Estimated by a model fitted to DFT

compound & symmetry & system & theory & result \\
\hline
monoclinic HfO2 & P21/c & Lu on the Hf sublattice in the first coordination shell of an extra O atom between lattice sites & estimated HSE06 & fixed-charge binding energy for Lu_Hf(0) + O_i(+2) → Lu_Hf–O_i(+2) 0.68 eV \\
sapphire (Al2O3) & - & Be on Al's site next to interstitial Be & ML-HSE06 & pair binding energy for a Fermi level at the conduction band's bottom 0.59 eV \\
cubic BN & - & vacancy of B next to interstitial Li & ML-estimated HSE06 & binding energy in the neutral charge state 7.08 eV \\
rutile GeO2 & P42/mnm & C at an interstitial site directly beside the C-on-Ge substitution & ML-estimated HSE06 & binding energy (positive if they attract) (C_Ge(0) + C_i(+2) → C_Ge–C_i(+2)) 3.15 eV \\
wurtzite GaN & - & single P atom replacing N and the K interstitial on neighbouring sites & ML-estimated HSE06 & binding energy of the pair in charge state +1 0.18 eV \\
4H-SiC & - & Cd on C's site next to Cl on C's site & estimated HSE06 & charge-neutral pair binding energy 3.44 eV \\
cubic Y2O3 & Ia-3 & nearest-neighbour configuration of Si substituting for Y and Fe occupying one Y site & estimated HSE06 & binding energy (positive if they attract) (between neutral defects) 2.55 eV \\
rock-salt MgO & - & In occupying one Mg site and the Y_Mg substitutional defect side by side & estimated HSE06 & binding energy of the pair in charge state +2 -0.47 eV \\
zinc-blende ZnSe & F-43m & C at a site normally held by Zn directly beside substitutional Al on the Zn site & ML-predicted HSE06 & energy gain upon Al_Zn(+1) + C_Zn(0) → Al_Zn–C_Zn(+1) 0.36 eV \\
fluorite CaF2 & - & one Li atom in an interstitial position paired with the Na_Ca substitutional defect at nearest-neighbour distance & ML-estimated HSE06 & binding energy evaluated at the conduction band's bottom 0.01 eV \\
bixbyite In2O3 & - & nearest-neighbor pair of a Hf_In substitution and Cd replacing an In atom & estimated HSE06 & binding energy with the Fermi level at the conduction band's bottom 0.52 eV \\
zinc-blende AlAs & - & extra, interstitial Cu atom beside N at an As site & estimated HSE06 & charge-conserving binding energy for N_As(0) + Cu_i(+1) → N_As–Cu_i(+1) 0.2 eV \\
β-Si3N4 & - & Al_Si-Sn_Si complex & surrogate HSE06 & binding energy of the pair in charge state -3 -0.82 eV \\
diamond-cubic Ge & Fd-3m & Si on Ge's site next to Zn on Ge's site & ML-predicted HSE06 & neutral binding energy -0.05 eV \\
hexagonal La2O3 & P-3m1 & F_O substitution next to a Zn_La substitution & surrogate HSE06 & binding energy at E_F = mid-gap 0.48 eV \\
rhombohedral LaAlO3 & - & interstitial Cr next to interstitial N & ML-HSE06 & binding energy (positive if they attract) (Cr_i(+3) + N_i(+1) → Cr_i–N_i(+4)) 0.23 eV \\
silicon & - & Pd on Si's site next to Pt on Si's site & ML-HSE06 & binding energy (positive if they attract) (between neutral defects) 1.22 eV \\
monoclinic ZrO2 & P21/c & nearest-neighbor pair of Lu at a Zr site and Ca on the Zr site & ML-estimated HSE06 & binding energy (positive if they attract) (Ca_Zr(-2) + Lu_Zr(-1) → Ca_Zr–Lu_Zr(-3)) -0.31 eV \\
β-Ga2O3 & - & Mo on Ga's site next to S on O's site & ML-HSE06 & binding energy at E_F = mid-gap -0.03 eV \\
rutile TiO2 & P42/mnm & Mg at a site normally held by Ti as a nearest neighbour of the La-on-Ti substitution & ML-predicted HSE06 & binding energy of the complex formed via La_Ti(+1) + Mg_Ti(0) → La_Ti–Mg_Ti(+1) 0.67 eV \\
wurtzite AlN & - & 1NN complex of an extra N atom between lattice sites with a single As atom replacing N & ML-predicted HSE06 & binding energy (positive if they attract) (As_N(0) + N_i(0) → As_N–N_i(0)) 0.61 eV \\
diamond (C) & - & Mg_C-Zn_C complex & ML-predicted HSE06 & binding energy (attraction positive) for Mg_C(-1) + Zn_C(-1) → Mg_C–Zn_C(-2) 3.7 eV \\
HfZrO4 & Pc & single Sr atom replacing Zr paired with one Cr atom in an interstitial position at nearest-neighbour distance, an ordered alloy & ML-predicted HSE06 & binding energy for Sr_Zr(-2) + Cr_i(-2) → Sr_Zr–Cr_i(-4) -0.16 eV \\
quartz (SiO2) & P3221 & complex of Al in place of one Si atom and Te at an O site & surrogate HSE06 & neutral complex dissociation energy 2.55 eV \\
molybdenite (MoS2) & P63/mmc & Se on S's site next to Sr on Mo's site & ML-predicted HSE06 & association energy for Se_S(0) + Sr_Mo(-2) → Se_S–Sr_Mo(-2) -0.08 eV \\
HfSiO4 & I41/amd & complex of an extra H atom between lattice sites and one C atom in an interstitial position at nearest-neighbour separation & ML-estimated HSE06 & energy lowering upon pairing, C_i(0) + H_i(+1) → C_i–H_i(+1) 1.18 eV \\
ZB InP & - & first-neighbour pair formed by B occupying one In site and Nb occupying one In site & ML-HSE06 & binding energy (Fermi level at the conduction band's bottom) 0.07 eV \\
wurtzite ZnO & - & Ge_Zn-Li_Zn complex & surrogate HSE06 & binding energy for Ge_Zn(+2) + Li_Zn(-1) → Ge_Zn–Li_Zn(+1) 1.1 eV \\
crystalline InGaZnO4, with Ga and Zn ordered in rows & - & substitutional As on the Ga site immediately neighbouring Lu on the Ga sublattice & surrogate HSE06 & binding energy evaluated at the valence band's top 0.07 eV \\
zinc-blende ZnS & - & substitutional Be on the Zn site paired with the Zn vacancy at nearest-neighbour distance & surrogate HSE06 & binding energy in the neutral charge state 0.28 eV \\